Surrogate-model predictions

Compound, Functional, Remark, Result
FeSi-type PdGa(110) on monoclinic As2S3(010), ML-r²SCAN+rVV10, this method failed a lab check: work of separation, work of separation (WoS) 0.77 J m-2
Ibam SiSe2(110) on I-4 ZnIn2Se4(001), ML-r²SCAN+rVV10, -, work of separation (WoS) 0.21 J m-2
Imma Ca3GeO(121) on P21/m HfSe3(001), ML-r²SCAN+rVV10, -, work of separation (WoS) 1.41 J m-2
hexagonal AuSn(0001) on D0a Cu3Al(100), ML-r²SCAN+rVV10, -, work of separation (WoS) 2.07 J m-2
orthorhombic ZrSi(010) on cubic Cu3Au(111), ML-r²SCAN+rVV10, -, work of separation (WoS) 2.83 J m-2
SiO2(100) [I-42d] on orthorhombic FeSe2(010), ML-r²SCAN+rVV10, -, work of separation (WoS) 1.6 J m-2
cubic HfW2(100) on orthorhombic Ir2Si(010), ML-r²SCAN+rVV10, -, work of separation (WoS) 5.44 J m-2
tetragonal ZnSnP2(110) on double perovskite Ca3WO6(010), ML-r²SCAN+rVV10, -, work of separation (WoS) 1.23 J m-2
monoclinic YNbO4(010) on hexagonal InN(10-10), ML-r²SCAN+rVV10, -, work of separation (WoS) 0.78 J m-2
Fm-3m Cu(110) on P42/mnm Ti2N(111), ML-r²SCAN+rVV10, -, work of separation (WoS) 3.24 J m-2
tetragonal Nb5Te4(100) on CrB-type TaB(001), ML-r²SCAN+rVV10, -, work of separation (WoS) 1.5 J m-2
tetragonal CrO2(101) on CsCl-type TiTc(111), ML-r²SCAN+rVV10, -, work of separation (WoS) 4.48 J m-2
monoclinic MoO2(100) on rhombohedral KDyS2(10-14), ML-r²SCAN+rVV10, this method failed a lab check: work of separation, work of separation (WoS) 0.85 J m-2
AlB2-type ThNi2(0001) on cubic Rb2O(111), ML-r²SCAN+rVV10, this method failed a lab check: work of separation, work of separation (WoS) 0.65 J m-2
P63/mmc Nb2AlC(0001) on I4/mcm TlInSe2(100), ML-r²SCAN+rVV10, this method failed a lab check: work of separation, work of separation (WoS) 2.38 J m-2
orthorhombic YSi(001) on cubic CoSi2(110), ML-r²SCAN+rVV10, -, work of separation (WoS) 2.61 J m-2
fluorite-type PtIn2(111) on rhombohedral RbTmS2(10-14), ML-r²SCAN+rVV10, this method failed a lab check: work of separation, work of separation (WoS) 0.81 J m-2
tetragonal Ta2Si(101) on orthorhombic Si2N2O(110), ML-r²SCAN+rVV10, this method failed a lab check: work of separation, work of separation (WoS) 2.6 J m-2
orthorhombic NiSi(001) on monoclinic LaNbO4(22-1), ML-r²SCAN+rVV10, this method failed a lab check: work of separation, work of separation (WoS) 1.15 J m-2
tetragonal TaAs(001) on tetragonal CoPt(101), ML-r²SCAN+rVV10, -, work of separation (WoS) 4.1 J m-2
Ce(001) coating on Ta3N5(110), ML-r²SCAN+rVV10, this method failed its lab check, interfacial cleavage energy 2.47 J m-2
Ir(111) coating on VN(110), ML-r²SCAN+rVV10, "this method has passed no lab check, and failed one on pairs that react", interfacial cleavage energy 3.65 J m-2
P4/mmm PdHg(110) on P63/mmc V2AlC(0001), ML-r²SCAN+rVV10, -, work of separation (WoS) 3.41 J m-2
chalcopyrite AgGaTe2(101) on cubic CdTe(100), ML-r²SCAN+rVV10, -, work of separation (WoS) 0.38 J m-2